Approximate values from a learned model (not first-principles results).

ML-r2SCAN+rVV10 run on amorphous Mg65Al19Hf16 oxide (remark: a learned potential made the glass) finished: density (d) = 4.46 g/cc